Crystal  Space group  Case  Method  Remark  Result
MgBeSi₂Sb₄  I-4  vacant Sb site  ML-DD-RSH-CAM  further charges may be stable  transition level above valence band (0/-1) 0.44 eV
Zn₈Ga₁₅WO₃₂  Cmmm  -  ML-HSE  -  mean electron effective mass 0.265 m_e
interface of Ga₀.₀₆₂₅In₀.₉₃₇₅P with In₀.₈₁₂₅Al₀.₁₈₇₅As₀.₆₈₇₅P₀.₃₁₂₅, strained to GaSb (001)  -  -  ML-HSE06 + spin-orbit coupling  this method failed a lab check  electron barrier from the first layer into the second -0.07 eV
Na2Li15Tl3SnO15  P31  -  ML-r²SCAN  -  predicted band gap 2.09 eV
Nb7Zn2Si4C6  I41/amd  -  ML-r²SCAN  -  shear modulus 133 GPa
CeZr15Se32  P1  -  ML-PBE0  -  formation energy -1.54 eV/atom
NbBr₄I  P-42m  -  ML-HSE  -  predicted band gap 1.99 eV
glassy Al₂O₃-Ta₂O₅-TiO₂-HfO₂ (molar ratio 20.1:18.8:33.3:27.8)  -  -  ML-r2SCAN+rVV10  a learned potential made the glass  density 6.23 g/cm³
crystalline Nb₃VC₄ on top of a-HfO₂, with 4.5 O/nm² at the interface  -  -  ML-r²SCAN  a learned potential made the glass; this method failed a lab check  effective work function 3.98 eV
KTlBe₂Te₄  I-42m  -  ML-DD-r2SCANH with spin-orbit coupling  -  predicted band gap 1.05 eV
Y₆Mg₂S₄O₇  Cm  temperature: 300  ML-r2SCAN+rVV10  -  mean lattice thermal conductivity with one isotope of each element at 300 K by the Boltzmann equation in r2SCAN 5.2 W/(m K)
TiC(100) contact to WSSe monolayer (Se side down)  -  -  ML-r2SCAN+rVV10 with HSE06 band edges  this method failed a lab check  electron barrier 1.20 eV
Ca3Th3Be6Ga6Pt16  Pmma  -  ML-r²SCAN  -  shear modulus 63 GPa
MnGa₂S₄  P4/ncc  -  ML-r2SCAN+rVV10  -  hole mass 3.4 m_e
Ta₂₄CoNiPd₄  P2/m  -  ML-r²SCAN  -  bulk modulus 212 GPa
SrZr0.75Hf0.25O3/LaScO3 on Ba0.5Pb0.5SnO3(001)  -  -  an ML model of a dielectric-dependent hybrid + spin-orbit coupling  this method failed a lab check  hole barrier from the first layer into the second -0.51 eV